compound & method & remark & result \\
\hline
amorphous Mg0.37Si0.35Al0.28O1.49 & ML-r²SCAN & a learned potential made the glass & estimated bandgap with tail states 4.18 eV \\
amorphous W34Ni40Y26 & ML-r²SCAN & a learned potential made the glass; the modulus is about 15% above a fully relaxed glass's & Young's modulus (Y) 92 GPa \\